Properties predicted by machine learning for known or invented materials (not first-principles results)

Calculations on Pd(001) in contact with LiF(110) with ML-r2SCAN+rVV10 with HSE06 band edges yield a barrier height Φ_Bn of 6.37 eV.

Calculations on the (113) surface of Ti3Ag2ZnAl6 (space group P4/mmm) with ML-r²SCAN yield a r²SCAN adsorption energy of H of -0.70 eV.

With ML-HSE06, we obtain for a W-on-O substitution in Au2CaO4 (space group I41/a, no. 88) (remark: further charges may be stable) a (0/−1) level relative to the valence band maximum of 2.68 eV.

Calculations on Ti5As2S (space group Pbam, no. 55) with ML-r2SCAN, from the Fermi surface yield an average unscreened plasma frequency of 2.20 eV.

Calculations on calcium hydride (space group Pbca, no. 61) with ML-r2SCAN+rVV10 yield a shear modulus G of 34.4 GPa.

Calculations on Rh4Pd6Ni8In3Al6 (space group Cm, no. 8) with ML-r²SCAN yield a ħω_p (r²SCAN) of 3.43 eV.

Calculations on melt-quenched amorphous YSbTe (atomic ratio Y:Sb:Te = 23:42:35) with ML-r2SCAN with HSE06's shift (remark: a learned potential made the glass; this method failed a lab check) yield an estimated Tauc gap of 0.91 eV.

Calculations on melt-quenched amorphous Si–Al–P–O (19 at.% Si, 9.2 at.% Al, 5.8 at.% P and 66.1 at.% O) with ML-r2SCAN+rVV10 (remark: a learned potential made the glass) yield a density of 2.34 g/cc.

Calculations on a F-on-O substitution in C16H16O5S (space group P-1, no. 2) with ML-HSE06 (remark: further charges may be stable) yield a (+1/0) level relative to the valence band maximum of 1.07 eV.

Calculations on TiCo4Be3 (space group Im-3m) with ML-r²SCAN yield a plasma energy ħω_p of 4.27 eV.

Calculations on NbNiO4 (space group I41md, no. 109) with ML-PBEsol+U yield a static relative permittivity of 51.8.

Calculations on Pb2VOF6 (space group C2/c) with ML-r2SCAN+U yield an electron effective mass of 15.0 m_e.

With ML-HSE06, we obtain for amorphous Si69Mg18La8Ti5 oxide (remark: a learned potential made the glass) an estimated band gap including tail states of 4.87 eV.

Calculations on W(110) in contact with SnO2(110) with ML-r2SCAN+rVV10 (remark: this method failed a lab check) yield a separation work of 2.58 J/m2.

With ML-r2SCAN with HSE06 band edges, we obtain for a H interstitial in V4Bi6CaO20 (space group P-1, no. 2) (remark: further charges may be stable) a (+1/0) level relative to the valence band maximum of 2.78 eV.

Calculations on a NiAs2 contact to 6H-SiC(0001) with ML-r2SCAN with HSE06 band edges (remark: this method failed a lab check) yield a barrier height Φ_Bn of 0.98 eV.

Calculations on potassium hexafluorocuprate(III) (space group P21/c, no. 14) with ML-HSE06 yield an estimated E_gap of 4.35 eV.

Calculations on the (10-11) Ru3PuB2 surface (space group P6/mmm, no. 191) with ML-r²SCAN yield a work function φ of 3.85 eV.

Calculations on Ga6MnSr3P6O32 (space group Pna21, no. 33) with ML-r2SCAN+U (remark: without LO-TO splitting) yield a maximum zone-center phonon frequency (no LO-TO splitting) of 1167 1/cm.

Calculations on the (310) MnRb3F5 surface (space group I4/mcm, no. 140) (from the bulk band edges) with ML-HSE06 yield an ionisation energy of 5.25 eV.

With ML-r2SCAN and r2SCAN+rVV10, we obtain for Sr5ZnTe6 (space group C2/m, no. 12) an optical permittivity ε_opt of 6.02.

With ML-r2SCAN+rVV10, we obtain for bilayer VIrTe4 (remark: this method failed a lab check) a work of adhesion (W_ad) of 0.413 J/m2.

With ML-r2SCAN+rVV10, we obtain for the (102) InRb2AsTe surface (space group Pbcm, no. 57) an ionisation energy of 3.41 eV.

Calculations on the (101) CdCaAs4 surface (space group F222, no. 22) with ML-r²SCAN yield an E_surf of 0.56 J/m2.

With ML-r²SCAN, we obtain for the (112) ordered Ba0.5Ca0.5NbB4 surface (space group P4/mmm, no. 123) a work function φ of 3.11 eV.

With ML-HSE06, we obtain for In2BiPt2Br8Cl2 (space group P-3) an estimated E_gap of 0.91 eV.

With ML-r²SCAN, we obtain for dilute-limit Ca incorporation in platinum a dissolution energy from the elemental solute of -2.30 eV.

Calculations on FeTb3BS7 (space group P63, no. 173) with ML-r²SCAN yield a formation energy per atom of -1.70 eV per atom.

Calculations on the (010) surface of Ca2MgSb2 (space group Cmc21) with ML-r2SCAN+rVV10 yield an E_surf of 0.78 J/m2.

With ML-r2SCAN+U, we obtain for Hg5Ag3Fe5Na2F30 (space group C2/c, no. 15) a shear modulus G of 18.1 GPa.

With an ML model of the study of a defect (r2SCAN, against HSE06's band edges, with one trapped carrier's self-interaction removed), we obtain for a H interstitial in Ta3LuO9 (space group P21/m, no. 11) (remark: further charges may be stable) an E_f(defect) at E_F = (E_V + E_C)/2 for the most favorable chemical potentials of -0.23 eV.

Calculations on a LaMg(100) (Pm-3m)/GaO2H(100) (Pnma) stack with ML-r2SCAN+rVV10 with HSE06 band edges (remark: this method failed a lab check) yield a barrier height Φ_Bn of 0.37 eV.